Machine-learning estimates, not calculations

ML-estimated r²SCAN+rVV10 run on Fd-3m SrPd2(110) on P-3m1 Pr2O2Se(01-11) (remark: this method failed a lab check: work of separation) finished: ideal work of separation = 1.3 J m⁻²
ML-estimated r²SCAN+rVV10 run on cubic PdCu3(110)/tetragonal Ti5Te4(110) interface finished: ideal work of separation = 1.8 J m⁻²
ML-estimated r²SCAN+rVV10 run on Mg(0001)/NaTaO3(120) interface (remark: this method failed a lab check: a work of adhesion's change between two substrates) finished: ideal work of separation = 0.9 J m⁻²
ML-estimated r²SCAN+rVV10 run on cubic KMgF3(110)/orthorhombic KNbO3(100) interface finished: ideal work of separation = 0.5 J m⁻²
ML-estimated r²SCAN+rVV10 run on MAX-phase Ti2GaN(10-11)/CsCl-type YbPd(110) interface finished: ideal work of separation = 2.2 J m⁻²
ML-estimated r²SCAN+rVV10 run on Ga(010) on MoC(10−10) (tungsten carbide structure) (remark: this method has passed no lab check, and failed one on pairs that react) finished: ideal work of separation = 2.7 J m⁻²
ML-estimated r²SCAN+rVV10 run on rock-salt TbAs(100)/orthorhombic IrGe(011) interface finished: ideal work of separation = 1.6 J m⁻²
ML-estimated r²SCAN+rVV10 run on Pm-3m BaNbO3(100) on F-43m ZnSe(110) (remark: this method failed a lab check: work of separation) finished: ideal work of separation = 0.8 J m⁻²
ML-estimated r²SCAN+rVV10 run on orthorhombic perovskite SrRuO3(100)/L12 VRh3(100) interface finished: ideal work of separation = 3.4 J m⁻²
ML-estimated r²SCAN+rVV10 run on hexagonal Tc(0001)/tetragonal Ba4Sb2O(101) interface (remark: this method failed a lab check: work of separation) finished: ideal work of separation = 1.5 J m⁻²
ML-estimated r²SCAN+rVV10 run on Fm-3m Rh(110) on P21/c Ca3WO6(010) (remark: this method failed a lab check: work of separation) finished: ideal work of separation = 1.6 J m⁻²
ML-estimated r²SCAN+rVV10 run on Cmce Ga(001) on R-3 ZnGeO3(0001) (remark: this method failed a lab check: work of separation) finished: ideal work of separation = 0.8 J m⁻²
ML-estimated r²SCAN+rVV10 run on hexagonal GaS(0001)/orthorhombic Li2PdO2(001) interface finished: ideal work of separation = 0.3 J m⁻²
ML-estimated r²SCAN+rVV10 run on Fm-3m SrO(100) on C2/c LuNbO4(110) finished: ideal work of separation = 1 J m⁻²
ML-estimated r²SCAN+rVV10 run on P63/mmc Nb2GaC(0001) on R-3c AlF3(01-12) (remark: this method failed a lab check: work of separation) finished: ideal work of separation = 0.9 J m⁻²
ML-estimated r²SCAN+rVV10 run on tetragonal NbP(001)/cubic HfC(100) interface finished: ideal work of separation = 5.1 J m⁻²
ML-estimated r²SCAN+rVV10 run on orthorhombic Ag3Sn(001)/hexagonal MoC(10-10) interface finished: ideal work of separation = 2 J m⁻²
ML-estimated r²SCAN+rVV10 run on orthorhombic Na2PtO2(001)/chalcopyrite ZnSnSb2(101) interface finished: ideal work of separation = 0.7 J m⁻²
ML-estimated r²SCAN+rVV10 run on C15 NdMg2(111)/cubic AlSb(110) interface (remark: this method failed a lab check: work of separation) finished: ideal work of separation = 1.7 J m⁻²
ML-estimated r²SCAN+rVV10 run on tetragonal Ti5Si4(001)/α-V3S(110) interface finished: ideal work of separation = 3.3 J m⁻²
ML-estimated r²SCAN+rVV10 run on I41md NbP(103) on R-3m RbTmS2(10-14) (remark: this method failed a lab check: work of separation) finished: ideal work of separation = 0.7 J m⁻²
ML-estimated r²SCAN+rVV10 run on orthorhombic SrCO3(101)/cubic CsHgF3(100) interface finished: ideal work of separation = 0.7 J m⁻²
ML-estimated r²SCAN+rVV10 run on rhombohedral Pt3Te4(0001)/hexagonal Zr5Al3C(0001) interface finished: ideal work of separation = 2.1 J m⁻²
ML-estimated r²SCAN+rVV10 run on α-Al(110)/orthorhombic Cu3Sn(021) interface finished: ideal work of separation = 2 J m⁻²